| Formula | Space group | Method | Result |
|---|---|---|---|
| Cu₇Sn₂ | Cmmm, no. 65 | ML-r²SCAN | R at λ = 650 nm 69.1 % |
| CrAs₃ | Im3̄, no. 204 | ML-r²SCAN | Debye temp. 391 K |
| Th₂Nb₁₈As₉O₃₇ | R3̄m, no. 166 | ML-r2SCAN+U | total magnetic moment per atom 0.001 μB per atom |
| YbNi₂O₅ | Pbam, no. 55 | ML-r2SCAN+U | phonon free energy at 50 K 70.6 meV per atom |